| formula | symmetry | method | total solar absorptance of an opaque surface [%] |
|---|---|---|---|
| Pr5Ru19P12 | No. 189 | ML-DFT-r2SCAN | 45.9 |
| BaSc4In5 | No. 123 | ML-DFT-r2SCAN | 41.8 |
| FeNi3Ge4 | Pm | ML-DFT-r2SCAN | 45.0 |
| Ba6Sr3Zn2Ru4 | Fdd2 | ML-DFT-r2SCAN | 48.7 |
| Y2ZrPt4Au3 | P-4m2 | ML-DFT-r2SCAN | 46.1 |
| Ca12GaO20 | No. 197 | ML-DFT-r2SCAN | 85.0 |
| Sc3Rh2PdGa3 | P-62m | ML-DFT-r2SCAN | 41.2 |
| Ti2Fe3Ga | No. 194 | ML-DFT-r2SCAN | 39.9 |
| NiAuGe2 | No. 166 | ML-DFT-r2SCAN | 34.7 |
| Sr3Mg2Ru | No. 123 | ML-DFT-r2SCAN | 36.4 |
| Gd2MnN2 | No. 139 | ML-DFT-r2SCAN | 63.3 |
| Ba4NiGe4Pd3 | No. 187 | ML-DFT-r2SCAN | 46.7 |
| La2GaIr3As4 | No. 115 | ML-DFT-r2SCAN | 48.4 |
| NbZn2 | No. 141 | ML-DFT-r2SCAN | 44.5 |
| Ca2Ta3GaSn4 | P-4m2 | ML-DFT-r2SCAN | 49.2 |
| Mn4Co12Ru9Pt2 | No. 123 | ML-DFT-r2SCAN | 31.0 |